ML estimates for real and hypothetical materials (not first-principles results)

tetragonal Rb₂GaSi₄O₁₀F (space group I4/m, #87), at 300 K by ML-r2SCAN -> isotopically pure lattice thermal conductivity 1.40 W/(m K)
monoclinic C₂H₉Cl₂NFeO₄ (space group P2₁, #4) by ML-r2SCAN+U+rVV10 -> mean electron effective mass 39 electron masses
ML SnS contacted by Pd(110) by ML-r2SCAN+rVV10 -> unrelaxed work of separation 3.01 J/m²
triclinic ordered Mg₀.₅Cd₀.₅O (space group P1, #1) by ML-r2SCAN -> hole mass 2.81 m_e